ML-r²SCAN gives Ca3La3Cu6Sn7Au7 [P-3m1] a predicted electronic band gap of 0.00 eV.
ML-r2SCAN+rVV10 predicts that a film of proustite Ag3AsS3 (11-20) on trigonal Pr2O3 (0001), coincidence cell 2 (remark: this method failed a lab check) has an ideal work of separation of 0.65 J m⁻².
ML-HSE predicts that L21 Pd2MnSn has a predicted electronic band gap of 0.00 eV.
ML-r²SCAN gives tetragonal CaGa2O4 [P4/m] a bulk modulus B_0 of 116 GPa.
ML-HSE predicts that triclinic Re2Te3Se3F2 [P-1] has a predicted electronic band gap of 1.25 eV.
ML-r2SCAN+rVV10 gives the Ru (11-20)/single-layer ZrS3 contact an energy per unit area to separate the interface into unrelaxed slabs of 5.13 J m⁻².
ML-r2SCAN+rVV10 predicts that tetragonal BSbSe4 [I-4] has a ΔE_f of -0.10 eV/atom.
ML-r2SCAN+rVV10 predicts that cubic TiCu2NiPt2S8 [Fd-3m] has a hole eff. mass of 1.47 m₀.
ML-r2SCAN+rVV10 with HSE06 band edges gives the Pt (110)/single-layer h-BN contact (remark: this method failed a lab check) a Schottky barrier Φ_n of 2.89 eV.
ML-r²SCAN predicts that cubic ZrSc4Si3O14 [Fd-3m] has a shear modulus G of 142 GPa.
ML-HSEsol predicts that triclinic PbV3Cd8Te12 [P1] has a ΔE_f of -0.45 eV/atom.
ML-RPBE predicts that the orthorhombic YMnC2(100) surface [Pnma] has a ΔE_N (RPBE) of -0.66 eV.